These calculated values have been blurred a little, so none is exact

approximate HSE06 predicts that the Liᵢ-Mg_Hf associate in monoclinic HfO₂ (remark: the host may rearrange around Mg_Hf–Li_i(+1); the host may rearrange around Mg_Hf(+2)) has a pairing energy (Fermi level at the host's own trapped hole's level, isolated defects minus complex) of -0.18 eV.
approximate HSE06 gives the Oᵢ-Nᵢ associate in 4H-SiC (remark: N_i–O_i can rearrange into a lower defect; N_i can rearrange into a lower defect) a pairing energy ((Nᵢ–Oᵢ)⁻¹ from Nᵢ⁻¹ + Oᵢ⁰, isolated defects minus complex) of 1.84 eV.